Estimated by a model fitted to DFT

Crystal & Space group & System & Functional & Remark & Result \\
\hline
α-quartz GeO2 & P3121 & interstitial F next to interstitial N & ML-predicted HSE & - & binding energy (positive means attraction) for (F_i–N_i)^0 formed from F_i^- + N_i^+ 2.07 eV \\
cadmium telluride CdTe & - & complex formed by a scandium atom occupying a cadmium lattice site and beryllium at an interstitial site & ML-predicted HSE & - & binding energy (positive means attraction) for (Sc_Cd–Be_i)^+ formed from Sc_Cd^+ + Be_i^0 0.23 eV \\
baddeleyite (ZrO2) & - & complex formed by an iron atom occupying a zirconium lattice site and a nitrogen atom occupying an oxygen lattice site & ML-estimated HSE & shallow levels aren't counted & (6+/5+) level relative to the valence band maximum 0.26 eV \\
monoclinic HfO2 & P2_1/c & complex formed by lithium at an interstitial site and nitrogen at an interstitial site & ML-predicted HSE & shallow levels aren't counted & (4+/3+) level relative to the valence band maximum 0.96 eV \\
C1 Si1 & F-43m & diffusion of carbon-site sulfur via carbon vacancies, 3C, doubly negative & ML-estimated HSE & - & migration barrier 4.4 eV \\
gallium nitride GaN & - & complex formed by an aluminum atom occupying a gallium lattice site and a tungsten atom occupying a gallium lattice site & ML-estimated HSE & shallow levels aren't counted & (+/0) level relative to the valence band maximum 2.9 eV \\
C & Fd-3m & complex formed by a substitutional nitrogen atom and iron at an interstitial site & ML-estimated HSE & - & binding energy (positive means attraction) for (N_C–Fe_i)^0 formed from N_C^0 + Fe_i^0 2.81 eV \\
indium phosphide InP & - & complex formed by an iron atom occupying an indium lattice site and a sulfur atom occupying a phosphorus lattice site & ML-predicted HSE & - & binding energy (positive means attraction) for Fermi level at the valence band maximum 0.12 eV \\
tetragonal SrTiO3 & I4/mcm & complex formed by a barium atom occupying a titanium lattice site and a fluorine atom occupying an oxygen lattice site & ML-estimated HSE & - & binding energy (positive means attraction) for neutral pair from neutral constituents 2.34 eV \\
beta-Ga2O3 & - & complex formed by hydrogen at an interstitial site and sodium at an interstitial site & estimated HSE & shallow levels aren't counted & (2+/0) level relative to the valence band maximum 4.07 eV \\
bixbyite In2O3 & - & complex formed by a sodium atom occupying an indium lattice site and a zirconium atom occupying an indium lattice site & ML-HSE & - & binding energy (positive means attraction) for Fermi level at the conduction band minimum 1.02 eV \\
alpha-Al2O3 & - & complex formed by a lanthanum atom occupying an aluminum lattice site and lithium at an interstitial site & ML-predicted HSE & - & binding energy (positive means attraction) for neutral pair from neutral constituents 0.47 eV \\
diamond cubic Si & Fd-3m & interstitial Na next to interstitial vanadium (V, which isn't a vacancy) & ML-predicted HSE & - & binding energy (positive means attraction) for neutral pair from neutral constituents 0.57 eV \\
YF3 & Pnma & W migration by the interstitial mechanism, orthorhombic, charge +3 & ML-predicted HSE & - & migration barrier 2.08 eV \\
zinc-blende ZnS & F-43m & interstitial N next to interstitial Ni & ML-predicted HSE & - & binding energy (positive means attraction) for Fermi level at the valence band maximum -0.49 eV \\
alpha-quartz SiO2 & - & complex formed by an aluminum atom occupying a silicon lattice site and a native oxygen interstitial & ML-HSE & shallow levels aren't counted & (0/-) level relative to the valence band maximum 2.78 eV \\
2H-WSe2 & P6_3/mmc & complex formed by a titanium atom occupying a tungsten lattice site and hydrogen at an interstitial site & estimated HSE & - & binding energy (positive means attraction) for neutral pair from neutral constituents 1.65 eV \\
HfZrO4 & Pc & Ag on Zr's site next to N on O's site, an ordered alloy & estimated HSE & shallow levels aren't counted & (4+/2+) level relative to the valence band maximum 1.09 eV \\
β-Si3N4 & - & complex formed by an yttrium atom occupying a silicon lattice site and a nitrogen monovacancy & surrogate HSE & - & binding energy (positive means attraction) for (Y_Si–V_N)^- formed from Y_Si^- + V_N^0 2.24 eV \\
magnesium oxide MgO & - & complex formed by a niobium atom occupying a magnesium lattice site and a magnesium monovacancy & ML-estimated HSE & - & binding energy (positive means attraction) for (Nb_Mg–V_Mg)^2- formed from Nb_Mg^0 + V_Mg^2- 0.29 eV \\
2H-MoS2 & - & complex formed by a tin atom occupying a molybdenum lattice site and a molybdenum monovacancy & ML-predicted HSE & - & binding energy (positive means attraction) for Fermi level at the conduction band minimum -0.37 eV \\
InGaZnO4 & P2/m & Ag on Zn's site next to Hf on In's site, an ordered alloy & estimated HSE & - & binding energy (positive means attraction) for (Ag_Zn–Hf_In)^+ formed from Ag_Zn^0 + Hf_In^+ 0.16 eV \\
α-SnO & - & complex formed by an indium atom occupying a tin lattice site and a sodium atom occupying a tin lattice site & surrogate HSE & shallow levels aren't counted & (-/2-) level relative to the valence band maximum 0.27 eV \\
zinc telluride ZnTe & - & migration of the gold interstitial, singly negative & ML-predicted HSE & - & migration barrier 0.73 eV \\
aluminum nitride AlN & - & complex formed by an iron atom occupying an aluminum lattice site and beryllium at an interstitial site & surrogate HSE & shallow levels aren't counted & (+/-) level relative to the valence band maximum 4.49 eV \\
rhombohedral LaAlO3 & R-3c & Zr on Al's site next to a vacancy of La & ML-estimated HSE & - & binding energy (positive means attraction) for neutral pair from neutral constituents 5.27 eV \\
gallium arsenide GaAs & - & complex formed by fluorine at an interstitial site and nitrogen at an interstitial site & ML-estimated HSE & - & binding energy (positive means attraction) for Fermi level at the conduction band minimum 0.09 eV \\